Learned estimates of DFT results for known or invented materials (not first-principles results).

formula; symmetry; system; functional; remark; result
monoclinic Y₅Se₆(11-1) surface; C2/m, no. 12; -; ML-r²SCAN+rVV10; -; specific surface energy 0.75 J m-2
In₀.₁₂₅Ga₀.₈₇₅As/AlAs₀.₅₆₂₅Sb₀.₄₃₇₅ heterojunction (substrate: GaAs(001)); -; -; ML-HSE06 + SOC; this method failed a lab check; valence band offset Ev(In₀.₁₂₅Ga₀.₈₇₅As) − Ev(AlAs₀.₅₆₂₅Sb₀.₄₃₇₅) -0.12 eV
amorphous 48.6Ta₂O₅-18.3Bi₂O₃-16.5Al₂O₃-16.5MgO (mol%); -; -; ML-r²SCAN+rVV10; a learned potential made the glass; Young modulus 88 GPa
orthorhombic Al₉ReB₂W₂C₈; Cmc2₁, no. 36; -; ML-r²SCAN; -; estimated bandgap energy 0.00 eV
PtGe₂/4H-SiC(000-1) Schottky junction; -; -; ML-r²SCAN with HSE06 band edges; this method failed a lab check; n-type barrier height 1.33 eV
monoclinic CaAl₂V₂Mo₂O₁₅; C2/m, no. 12; -; ML-HSE; without LO-TO splitting; highest optical phonon frequency at Γ 1069 cm⁻¹
amorphous SiO2/HfO2 with an oxide layer of Sm, at 3.6×10¹⁴ cations/cm²; -; -; ML-r²SCAN; "a learned potential made the glass; this method failed a lab check; the HfO2 is largely crystalline"; threshold voltage shift -0.492 V
TaV₂/InAlP₂(001) Schottky junction; -; -; ML-r²SCAN with HSE06 band edges; this method failed a lab check; n-type barrier height 1.09 eV
amorphous Ge₃₇Te₆₃; -; -; ML-r²SCAN+rVV10; a learned potential made the glass; Young modulus 23.8 GPa
monoclinic Li₆Th₃ZrTi₂O₁₅; C2, no. 5; T/K = 300; ML-r²SCAN; -; isotope-pure lattice thermal conductivity (LTC) 2.50 W/m-K
Pt5InGe; P4/mmm; (113) surface; ML-GGA-PBEsol; -; specific surface energy 1.66 J m-2
hexagonal ordered In₀.₂₅Al₀.₇₅Se; P6₃mc, no. 186; T/K = 300; ML-r²SCAN+rVV10; -; isotope-pure lattice thermal conductivity (LTC) 15.1 W/m-K
1L BiOI on a CoSi₂(111) electrode; -; -; ML-r²SCAN+rVV10; -; energy per unit area to separate the interface into unrelaxed slabs 0.28 J m-2
orthorhombic ZnPdScF₇(110) surface; C222₁, no. 20; -; ML-r²SCAN+D4; -; IP 7.58 eV
amorphous Si₅₂Se₄₈; -; -; ML-r²SCAN+rVV10; a learned potential made the glass; E_form -0.22 eV atom⁻¹
Ba8TaIn4Ga2Rh4; Fmm2; -; ML-r²SCAN; -; electrical resistivity at 300 K 160 micro-ohm cm